Estimates, from a fitted model

Table. ML-estimated mean atomic volume [Å³].
LiK$_{2}$P$_{3}$H$_{2}$O$_{10}$: 12.97
CaBa$_{3}$Ge$_{2}$Se$_{6}$: 29.6
Fe$_{17}$Si$_{2}$C$_{4}$: 10.35
Ba2TbRhO6: 14.63
CuK$_{5}$H$_{2}$O$_{4}$: 17.72
CaMn3H6: 8.99
FeRbI$_{3}$ (I4/mmm): 37.2
Sb3As3Br16: 34.0
Sc$_{2}$TeO$_{2}$ (I4/mmm): 16.49
Ce4N2O3 (Pnnm): 16.50
FeYBa$_{2}$O$_{6}$ (Fm-3m): 14.22
Yb$_{3}$Ge$_{2}$Pt$_{7}$: 17.23
K3NaZr2O6: 16.37
Fe$_{3}$Bi$_{2}$Tm$_{3}$O$_{12}$: 12.76
InAs$_{2}$H$_{4}$NO$_{7}$: 11.45
Li$_{3}$NbS$_{3}$Sc: 15.39
NdLaO$_{3}$: 16.03
BaCl$_{2}$O$_{6}$ (Pa-3): 16.28
NdNaK$_{2}$Si$_{5}$O$_{13}$: 14.36
DyGe2Mn2: 17.40
TbKH$_{2}$Si$_{2}$SO$_{9}$: 12.40
Ba$_{4}$HTa$_{3}$O$_{12}$: 14.13
NaRb$_{4}$IO$_{6}$: 18.03
FGe$_{2}$Mn$_{2}$NTe: 18.02
O4H3HgI2N2: 16.59
BiSBr$_{0.98}$Cl$_{0.02}$ (Pnma): 26.7
NaLi$_{3}$SN$_{2}$H$_{5}$O$_{4}$: 10.31
VGaMg$_{2}$S$_{6}$: 20.5
TiCd2Ge2O8: 12.16
KCd2C9N13: 16.44
Cu$_{2}$Hg$_{7}$As$_{4}$H$_{6}$: 17.85
MgKCO$_{3}$I: 20.0